{"formula": "β-Al0.25In0.25Ga1.5O3/β-Al1.5In0.25Ga0.25O3 interface grown on β-Al0.25Ga1.75O3(010)", "xc": "an ML model of a dielectric-dependent hybrid+SOC", "remark": "this method failed a lab check", "conduction band step from β-Al0.25In0.25Ga1.5O3 to β-Al1.5In0.25Ga0.25O3 [eV]": 1.0}
{"formula": "β-Al1.25In0.5Ga0.25O3/β-In0.5Al1.5O3 interface grown on β-Ga2O3(010)", "xc": "an ML model of a dielectric-dependent hybrid+SOC", "remark": "this method failed a lab check", "conduction band step from β-Al1.25In0.5Ga0.25O3 to β-Al1.5In0.5O3 [eV]": 0.4}
{"formula": "SrZrO3/PbSnO3 interface grown on La0.5Y0.5LuO3(001)", "xc": "an ML model of a dielectric-dependent hybrid+SOC", "remark": "this method failed a lab check", "conduction band step from SrZrO3 to PbSnO3 [eV]": -2.0}
{"formula": "KSb0.25Nb0.75O3/LaScO3 interface grown on PrScO3(001)", "xc": "an ML model of a dielectric-dependent hybrid+SOC", "remark": "this method failed a lab check", "conduction band step from KNb0.75Sb0.25O3 to LaScO3 [eV]": 3.2}
{"formula": "β-Ga2O3/β-Al0.25In0.5Ga1.25O3 interface grown on β-Al1.25Ga0.75O3(001)", "xc": "an ML model of a dielectric-dependent hybrid+SOC", "remark": "this method failed a lab check", "conduction band step from β-Ga2O3 to β-Al0.25In0.5Ga1.25O3 [eV]": -0.3}
{"formula": "β-Ga0.5Al1.5O3/β-Ga1.75In0.25O3 interface grown on β-Al0.25Ga1.75O3(010)", "xc": "an ML model of a dielectric-dependent hybrid+SOC", "remark": "this method failed a lab check", "conduction band step from β-Al1.5Ga0.5O3 to β-In0.25Ga1.75O3 [eV]": -1.7}
{"formula": "β-Al0.75In0.5Ga0.75O3/β-AlGaO3 interface grown on β-In0.25Ga1.75O3(010)", "xc": "an ML model of a dielectric-dependent hybrid+SOC", "remark": "this method failed a lab check", "conduction band step from β-Al0.75In0.5Ga0.75O3 to β-AlGaO3 [eV]": 1.0}
{"formula": "K0.5Ag0.5Nb0.75Sb0.25O3/SrTi0.5Hf0.5O3 interface grown on K0.5Ag0.5Nb0.75Sb0.25O3(001)", "xc": "an ML model of a dielectric-dependent hybrid+SOC", "remark": "this method failed a lab check", "conduction band step from K0.5Ag0.5Nb0.75Sb0.25O3 to SrHf0.5Ti0.5O3 [eV]": 1.5}
{"formula": "Sr0.5Ba0.5TiO3/SrTi0.5Sn0.5O3 interface grown on KTa0.75Nb0.25O3(001)", "xc": "an ML model of a dielectric-dependent hybrid+SOC", "remark": "this method failed a lab check", "conduction band step from Ba0.5Sr0.5TiO3 to SrSn0.5Ti0.5O3 [eV]": 1.3}
{"formula": "Ag0.5K0.5NbO3/KNbO3 interface grown on NaSb0.25Nb0.75O3(001)", "xc": "an ML model of a dielectric-dependent hybrid+SOC", "remark": "this method failed a lab check", "conduction band step from K0.5Ag0.5NbO3 to KNbO3 [eV]": -0.1}
{"formula": "β-Al0.5In0.25Ga1.25O3/β-Al1.25In0.25Ga0.5O3 interface grown on β-Al0.25In0.25Ga1.5O3(001)", "xc": "an ML model of a dielectric-dependent hybrid+SOC", "remark": "this method failed a lab check", "conduction band step from β-Al0.5In0.25Ga1.25O3 to β-Al1.25In0.25Ga0.5O3 [eV]": 0.4}
{"formula": "Sr0.5Ba0.5ZrO3/PbTiO3 interface grown on LaYO3(001)", "xc": "an ML model of a dielectric-dependent hybrid+SOC", "remark": "this method failed a lab check", "conduction band step from Ba0.5Sr0.5ZrO3 to PbTiO3 [eV]": -1.9}